B0.61La0.39O0.54N0.64 glass by ML-r²SCAN+rVV10 (remark: a learned potential made the glass) => formation energy per atom -2.12 eV per atom